Predictions of a model fitted to DFT for real and hypothetical materials:

Crystal	Theory	Remark	Result
tetragonal SrHBr(001) on top of orthorhombic Rb₂PtS₂(001), lattice match 3	ML-r2SCAN+rVV10 with HSE06 band edges	-	barrier height for holes going from SrHBr to Rb₂PtS₂ -4.1 eV
hexagonal ZnO(101̄0) on top of anti-K2NiF4-type Ca₄Bi₂O(001), lattice match 2	ML-r2SCAN+rVV10 with HSE06 band edges	-	barrier height for holes going from ZnO to Ca₄Bi₂O -3.0 eV
hexagonal PbI₂(0001) [4H polytype] on top of orthorhombic Ag₂BaSnS₄(001)	ML-r2SCAN+rVV10 with HSE06 band edges	-	barrier height for holes going from PbI₂ to Ag₂BaSnS₄ -1.5 eV
cubic GaAs(110) on top of rhombohedral CaCN₂(112̄0)	ML-r2SCAN+rVV10 with HSE06 band edges	-	barrier height for holes going from GaAs to CaCN₂ 2.1 eV
monoclinic SrSiO₃(101̄) on top of rhombohedral NaBiO₃(0001)	ML-r2SCAN+rVV10 with HSE06 band edges	-	barrier height for holes going from SrSiO₃ to NaBiO₃ -0.2 eV
P63/mmc MoTe2(0001) on F-43m ZnS(110)	ML-r2SCAN+rVV10 with HSE06 band edges	-	barrier height for holes going from MoTe₂ to ZnS 1.6 eV
trigonal Si₃N₄(101̄0) on top of cubic perovskite SrMnO₃(100)	ML-r2SCAN+rVV10 with HSE06 band edges	-	barrier height for holes going from Si₃N₄ to SrMnO₃ 0.6 eV
hexagonal ZnO(112̄0) on top of orthorhombic V₂MoO₈(010)	ML-r2SCAN+rVV10 with HSE06 band edges	-	barrier height for holes going from ZnO to V₂MoO₈ 0.2 eV
cubic SrTiO₃(100) on top of tetragonal AlInAs₂(001) [zincblende (100)]	ML-r2SCAN+rVV10 with HSE06 band edges	-	barrier height for holes going from SrTiO₃ to AlInAs₂ -2.2 eV
tetragonal ZnSnAs₂(100) on top of hexagonal GaS(0001)	ML-r2SCAN+rVV10 with HSE06 band edges	-	barrier height for holes going from ZnSnAs₂ to GaS 1.3 eV
cubic SiC₂N₄(110) on top of rhombohedral RhF₃(101̄4)	ML-r2SCAN+rVV10 with HSE06 band edges	-	barrier height for holes going from SiC₂N₄ to RhF₃ 0.2 eV
cubic ZnSe(100) on top of Na₂Te₃(110) (Cmc2₁), lattice match 2	ML-r2SCAN+rVV10 with HSE06 band edges	-	barrier height for holes going from ZnSe to Na₂Te₃ -0.2 eV
tetragonal CuAlS₂(110) on top of trigonal Ge₂Sb₂Te₅(0001)	ML-r2SCAN+rVV10 with HSE06 band edges	-	barrier height for holes going from CuAlS₂ to Ge₂Sb₂Te₅ -0.9 eV
cubic ScNiBi(110) on top of trigonal SnSe₂(0001)	ML-r2SCAN+rVV10 with HSE06 band edges	-	barrier height for holes going from ScNiBi to SnSe₂ 1.1 eV
P4/nmm NaMgAs(101) on Pmc21 ScAlN2(010) [wurtzite (10-10)]	ML-r2SCAN+rVV10 with HSE06 band edges	-	barrier height for holes going from NaMgAs to ScAlN₂ 1.0 eV
Fm-3m HgF2(111) on I-42d CuInS2(110)	ML-r2SCAN+rVV10 with HSE06 band edges	-	barrier height for holes going from HgF₂ to CuInS₂ -2.0 eV
tetragonal LaOF(001) on top of orthorhombic YCuS₂(100)	ML-r2SCAN+rVV10 with HSE06 band edges	-	barrier height for holes going from LaOF to YCuS₂ -2.1 eV
cubic GeTe(100) on top of orthorhombic SrCO₃(001)	ML-r2SCAN+rVV10 with HSE06 band edges	-	barrier height for holes going from GeTe to SrCO₃ 2.5 eV
distorted antiperovskite Ca₃AsN(100) on top of monoclinic ZrSe₃(001)	ML-r2SCAN+rVV10 with HSE06 band edges	-	barrier height for holes going from Ca₃AsN to ZrSe₃ 0.5 eV
NaCl-type KH(110) on top of monoclinic Ta₂O₅(100)	ML-r2SCAN+rVV10 with HSE06 band edges	-	barrier height for holes going from KH to Ta₂O₅ 1.7 eV
orthorhombic Sb₂Se₃(100) on top of NaBeAs(110) (F4̄3m)	ML-r2SCAN+rVV10 with HSE06 band edges	-	barrier height for holes going from Sb₂Se₃ to NaBeAs -1.0 eV
orthorhombic AgCu₂PS₄(010) on top of tetragonal Cu₂ZnSnSe₄(100)	ML-r2SCAN+rVV10 with HSE06 band edges	-	barrier height for holes going from AgCu₂PS₄ to Cu₂ZnSnSe₄ -0.2 eV
cubic GaSb(100) on top of HfO₂(010) (Pbca)	ML-r2SCAN+rVV10 with HSE06 band edges	-	barrier height for holes going from GaSb to HfO₂ 4.8 eV
β-Zr₂N₂S(0001) on top of tetragonal CuGaSe₂(101)	ML-r2SCAN+rVV10 with HSE06 band edges	-	barrier height for holes going from Zr₂N₂S to CuGaSe₂ -0.6 eV
hexagonal MgTe(101̄0) on top of α-B₆O(011̄2)	ML-r2SCAN+rVV10 with HSE06 band edges	-	barrier height for holes going from MgTe to B₆O 0.1 eV
rhombohedral TlSbTe₂(0001) on top of orthorhombic MgB₄(001), lattice match 2	ML-r2SCAN+rVV10 with HSE06 band edges	-	barrier height for holes going from TlSbTe₂ to MgB₄ -0.4 eV
hexagonal BN(0001) on top of rhombohedral LiTaO₃(112̄0)	ML-r2SCAN+rVV10 with HSE06 band edges	-	barrier height for holes going from BN to LiTaO₃ 2.1 eV
Pnma Sb2Se3(100) on P63/mmc Al5C3N(0001)	ML-r2SCAN+rVV10 with HSE06 band edges	-	barrier height for holes going from Sb₂Se₃ to Al₅C₃N -0.6 eV
NaCl-type LiI(100) on top of bixbyite Gd₂O₃(110)	ML-r2SCAN+rVV10 with HSE06 band edges	4f levels left out	barrier height for holes going from LiI to Gd₂O₃ 1.2 eV
hexagonal CdS(101̄0) on top of orthorhombic FeSe₂(010), lattice match 2	ML-r2SCAN+rVV10 with HSE06 band edges	-	barrier height for holes going from CdS to FeSe₂ -1.1 eV
cubic SiGe(110) on top of cuprite Cu₂O(110)	ML-r2SCAN+rVV10 with HSE06 band edges	-	barrier height for holes going from SiGe to Cu₂O 0.9 eV
rhombohedral SmSI(0001) on top of orthorhombic AgCuS(001)	ML-r2SCAN+rVV10 with HSE06 band edges	4f levels left out	barrier height for holes going from SmSI to AgCuS -1.8 eV